# Output of a DFT surrogate for materials that may not exist (not first-principles results)

ML-r2SCAN with HSE06 band edges run on RuSbTe (P2₁/c), Hᵢ defect, Δμ at the growth limit of lowest defect ΔH_f (remark: further charges may be stable) finished: defect formation enthalpy with the Fermi energy at midgap = 1.26 eV
ML-r2SCAN with HSE06 band edges run on CuHgAuSiS₄ (P1̄), Si_Cu defect, Δμ at the growth limit of lowest defect ΔH_f (remark: further charges may be stable) finished: defect formation enthalpy with the Fermi energy at midgap = 1.97 eV
an ML model of the study of a defect (r2SCAN+rVV10, against HSE06's band edges, with one trapped carrier's self-interaction removed) run on ordered In₀.₂₅Ga₀.₇₅N (Fmmm), Zn_Ga defect (remark: further charges may be stable) finished: defect formation energy at mid-gap under the most favorable growth conditions = 1.51 eV
ML-r2SCAN with HSE06 band edges run on ScTaO₄ (P2/c), Mn_Sc defect, Δμ at the growth limit of lowest defect ΔH_f (remark: further charges may be stable) finished: defect formation enthalpy with the Fermi energy at midgap = 0.06 eV
ML-r2SCAN+rVV10 with HSE06 band edges run on BaMgSe₂ (Pnma), Mg_Ba defect, Δμ at the growth limit of lowest defect ΔH_f (remark: further charges may be stable) finished: defect formation enthalpy with the Fermi energy at midgap = 0.75 eV
ML-r2SCAN with HSE06 band edges run on Bi₂Te₃ (Pccn), Pb_Bi defect, Δμ at the growth limit of lowest defect ΔH_f (remark: further charges may be stable) finished: defect formation enthalpy with the Fermi energy at midgap = 0.23 eV
ML-r2SCAN with HSE06 band edges run on Ag₂S (Fm3̄m), Agᵢ defect, Δμ at the growth limit of lowest defect ΔH_f (remark: further charges may be stable) finished: defect formation enthalpy with the Fermi energy at midgap = 0.25 eV
ML-r2SCAN with HSE06 band edges run on ordered AgGaSe₁.₅S₀.₅ (C2), F_S defect, Δμ at the growth limit of lowest defect ΔH_f (remark: further charges may be stable) finished: defect formation enthalpy with the Fermi energy at midgap = 1.20 eV
ML-r2SCAN with HSE06 band edges run on SrCuSeF (P4/nmm), Sr_Cu defect, Δμ at the growth limit of lowest defect ΔH_f (remark: further charges may be stable) finished: defect formation enthalpy with the Fermi energy at midgap = 4.05 eV
an ML model of the study of a defect (r2SCAN, against HSE06's band edges) run on Cu₂ZnSiS₄ (Pc), Hᵢ defect (remark: further charges may be stable) finished: defect formation energy at mid-gap under the most favorable growth conditions = 1.93 eV
ML-r2SCAN with HSE06 band edges run on AcMoO4Br (C2/m), interstitial Br, in the growth that favours it most (remark: further charges may be stable) finished: defect formation enthalpy with the Fermi energy at midgap = 2.12 eV
ML-r2SCAN with HSE06 band edges run on IrP₃ (Im3̄), O_P defect, Δμ at the growth limit of lowest defect ΔH_f (remark: further charges may be stable) finished: defect formation enthalpy with the Fermi energy at midgap = 2.13 eV